Rb2Bi2(SO3)3F2 [Cm], fluorine hopping between interstitial positions, ion charge: -1, path: the easiest by ML-HSE06 on a learned potential's paths → E_mig 0.3 eV
SiTiO4 [P-1], O migration by the vacancy mechanism, charge: -2, path: the easiest by ML-r2SCAN on a learned potential's paths → E_mig 0.9 eV
Ag2HgSiS4 [I-42m], Ag migration by the vacancy mechanism, charge: 1, path: the easiest by ML-HSE06 on a learned potential's paths → E_mig 0.4 eV
Mg3Nb2O8 [Cmce], migration of the magnesium vacancy, ion charge: 2, path: the easiest by ML-r2SCAN on a learned potential's paths → E_mig 1.2 eV
Bi2BAs [I-42d], migration of the arsenic vacancy, path: the easiest by ML-r2SCAN on a learned potential's paths → E_mig 1.7 eV
Ni3(PO4)2 [P21/c], Ni migration by the vacancy mechanism, charge: 2, path: the easiest by ML-r2SCAN+U on a learned potential's paths → E_mig 1.5 eV
HgRuO4 [P2/c], Hg migration by the interstitial mechanism, charge: 2, path: the easiest by ML-HSE06 on a learned potential's paths → E_mig 0.4 eV
Sr2MgSe3 [Pnma], migration of the magnesium vacancy, ion charge: 2, path: the easiest by ML-HSE06 on a learned potential's paths → E_mig 1.5 eV